Rough figures, taken from calculations and perturbed at random

monoclinic HfO2 (P21/c), Ba on Hf's site next to interstitial Cu by approximate HSE06 (remark: the host may rearrange around Ba_Hf(0)) → binding energy (positive if they attract) (between neutral defects) 5.35 eV
m-zirconium(IV) oxide, chlorine atom occupying an oxygen lattice site next to a gallium atom occupying a zirconium lattice site by approximate HSE06 → binding energy (positive if they attract) (Cl_O(-1) + Ga_Zr(-1) → Cl_O–Ga_Zr(-2)) 1.5 eV